Estimated by a model fitted to DFT

Q: What does ML-predicted r2SCAN+rVV10 give for Mo2C (010)/SrSb2O6 (10-11) (remark: this method failed a lab check: work of separation)?
A: The interfacial work of separation is 2.86 J/m^2.

Q: What does ML-predicted r2SCAN+rVV10 give for hexagonal C (0001)/Cu2MgSiS4 (010) (remark: this method failed a lab check: work of separation)?
A: The interfacial work of separation is 0.27 J/m^2.